{"formula": "bilayer SbOsS4", "xc": "ML-r²SCAN+rVV10", "remark": "this method failed a lab check", "energy per unit area required to separate the layers [J m⁻²]": 0.36}
{"formula": "TaReS4 homobilayer", "xc": "ML-r²SCAN+rVV10", "remark": "this method failed a lab check", "energy per unit area required to separate the layers [J m⁻²]": 0.35}
{"formula": "TaSe2Br2 homobilayer", "xc": "ML-r²SCAN+rVV10", "remark": "this method failed a lab check", "energy per unit area required to separate the layers [J m⁻²]": 0.23}
{"formula": "V2CS2 homobilayer", "xc": "ML-r²SCAN+rVV10", "remark": "this method failed a lab check", "energy per unit area required to separate the layers [J m⁻²]": 0.40}
{"formula": "MoNBr3 homobilayer", "xc": "ML-r²SCAN+rVV10", "remark": "this method failed a lab check", "energy per unit area required to separate the layers [J m⁻²]": 0.18}
{"formula": "bilayer CuB2NH2Br", "xc": "ML-r²SCAN+rVV10", "remark": "this method failed a lab check", "energy per unit area required to separate the layers [J m⁻²]": 0.26}
{"formula": "LuSBr homobilayer", "xc": "ML-r²SCAN+rVV10", "remark": "this method failed a lab check", "energy per unit area required to separate the layers [J m⁻²]": 0.22}
{"formula": "Na2Ti(OH)6 homobilayer", "xc": "ML-r²SCAN+rVV10", "remark": "this method failed a lab check", "energy per unit area required to separate the layers [J m⁻²]": 0.49}
{"formula": "bilayer InGeTe3", "xc": "ML-r²SCAN+rVV10", "remark": "this method failed a lab check", "energy per unit area required to separate the layers [J m⁻²]": 0.26}
{"formula": "PbSc2S4 homobilayer", "xc": "ML-r²SCAN+rVV10", "remark": "this method failed a lab check", "energy per unit area required to separate the layers [J m⁻²]": 0.34}
{"formula": "bilayer LiBrO2", "xc": "ML-r²SCAN+rVV10", "remark": "this method failed a lab check", "energy per unit area required to separate the layers [J m⁻²]": 0.32}
{"formula": "Fe3SiTe6 homobilayer", "xc": "ML-r²SCAN+rVV10", "remark": "this method failed a lab check", "energy per unit area required to separate the layers [J m⁻²]": 0.34}
{"formula": "TiOBr2 homobilayer", "xc": "ML-r²SCAN+rVV10", "remark": "this method failed a lab check", "energy per unit area required to separate the layers [J m⁻²]": 0.21}
{"formula": "V4Co2PdSe12 homobilayer", "xc": "ML-r²SCAN+rVV10", "remark": "this method failed a lab check", "energy per unit area required to separate the layers [J m⁻²]": 0.38}
{"formula": "AlSiS3 homobilayer", "xc": "ML-r²SCAN+rVV10", "remark": "this method failed a lab check", "energy per unit area required to separate the layers [J m⁻²]": 0.25}
{"formula": "bilayer Cu2IrS4", "xc": "ML-r²SCAN+rVV10", "remark": "this method failed a lab check", "energy per unit area required to separate the layers [J m⁻²]": 0.46}
{"formula": "MgAl2Te4 homobilayer", "xc": "ML-r²SCAN+rVV10", "remark": "this method failed a lab check", "energy per unit area required to separate the layers [J m⁻²]": 0.23}
{"formula": "TaCoS4 homobilayer", "xc": "ML-r²SCAN+rVV10", "remark": "this method failed a lab check", "energy per unit area required to separate the layers [J m⁻²]": 0.34}
{"formula": "Bi2S3 homobilayer", "xc": "ML-r²SCAN+rVV10", "remark": "this method failed a lab check", "energy per unit area required to separate the layers [J m⁻²]": 0.27}
{"formula": "FeS homobilayer", "xc": "ML-r²SCAN+rVV10", "remark": "this method failed a lab check", "energy per unit area required to separate the layers [J m⁻²]": 0.33}
{"formula": "HgBi2Se4 homobilayer", "xc": "ML-r²SCAN+rVV10", "remark": "this method failed a lab check", "energy per unit area required to separate the layers [J m⁻²]": 0.37}
{"formula": "TiSiTe homobilayer", "xc": "ML-r²SCAN+rVV10", "remark": "this method failed a lab check", "energy per unit area required to separate the layers [J m⁻²]": 0.46}
{"formula": "bilayer GaGeSe", "xc": "ML-r²SCAN+rVV10", "remark": "this method failed a lab check", "energy per unit area required to separate the layers [J m⁻²]": 0.25}
{"formula": "bilayer TaRuTe4", "xc": "ML-r²SCAN+rVV10", "remark": "this method failed a lab check", "energy per unit area required to separate the layers [J m⁻²]": 0.36}
{"formula": "ZnAl2S4 homobilayer (parent space group 160)", "xc": "ML-r²SCAN+rVV10", "remark": "this method failed a lab check", "energy per unit area required to separate the layers [J m⁻²]": 0.45}
{"formula": "As2O3 homobilayer", "xc": "ML-r²SCAN+rVV10", "remark": "this method failed a lab check", "energy per unit area required to separate the layers [J m⁻²]": 0.28}
{"formula": "LiInGa2Se6 homobilayer", "xc": "ML-r²SCAN+rVV10", "remark": "this method failed a lab check", "energy per unit area required to separate the layers [J m⁻²]": 0.29}
{"formula": "Zr2PS2 homobilayer", "xc": "ML-r²SCAN+rVV10", "remark": "this method failed a lab check", "energy per unit area required to separate the layers [J m⁻²]": 0.33}
{"formula": "bilayer MnAs2Te4", "xc": "ML-r²SCAN+rVV10", "remark": "this method failed a lab check", "energy per unit area required to separate the layers [J m⁻²]": 0.33}
{"formula": "InSe homobilayer", "xc": "ML-r²SCAN+rVV10", "remark": "this method failed a lab check", "energy per unit area required to separate the layers [J m⁻²]": 0.24}
{"formula": "bilayer CuI(OH)", "xc": "ML-r²SCAN+rVV10", "remark": "this method failed a lab check", "energy per unit area required to separate the layers [J m⁻²]": 0.35}
{"formula": "V2Te3 homobilayer", "xc": "ML-r²SCAN+rVV10", "remark": "this method failed a lab check", "energy per unit area required to separate the layers [J m⁻²]": 0.34}